# Neural-network predictions

crystal	space group	system	theory	remark	result
Bi2MgSe4	R-3m	Ni on Mg's site	ML-hybrid DFT (HSE06)	further charges may be stable	transition level above valence band (+1/0) 0.01 eV
TlNb₁₅B₁₆	No. 35	-	ML-DFT (r2SCAN)	-	estimated band gap 0.00 eV
rhombohedral Sr₃P₂O₈(0001) grown on hexagonal Si₃N₄(0001), lattice match 2	-	-	ML-r2SCAN+rVV10 with HSE06 band edges	-	valence offset (film less substrate) -3.01 eV
Te₆S₃O₂₀	No. 6	-	ML-DFT (r2SCAN)	-	mean linear thermal expansion at 300 K 15.1 ppm/K
a-Ni₄₄Te₆Se₅₀ (at.%)	-	-	ML-r2SCAN+rVV10	a learned potential made the glass	formation energy -0.22 eV/atom
La2CF2	R-3m	-	ML-r2SCAN+rVV10	-	formation energy -2.56 eV per atom
a-Ga₀.₉₃Al₀.₀₇O₀.₄₇N₀.₆₈	-	-	ML-r2SCAN with HSE06's shift	a learned potential made the glass; this method failed a lab check	estimated Tauc gap 2.67 eV
HfAg₂CdSe₄	No. 23	-	ML-r2SCAN+rVV10	-	mean electron effective mass 0.51 electron masses
Ti with Mn in solid solution (800 K)	-	-	ML-DFT (r2SCAN)	-	free energy of segregation to grain boundaries -0.17 eV
a-(B₂O₃)₀.₃₀₉(SiO₂)₀.₅₆₁(P₂O₅)₀.₁₂₉	-	-	ML-r2SCAN with HSE06's shift	a learned potential made the glass; this method failed a lab check	estimated Tauc gap 7.88 eV
crystalline W₃VN₄ electrode on a-Al₂O₃	-	-	ML-DFT (r2SCAN)	a learned potential made the glass	unrelaxed work of separation 1.19 J/m²
Al₂CS (001)	No. 123	from the bulk band edges	ML-hybrid DFT (HSE06)	-	ionization potential 5.64 eV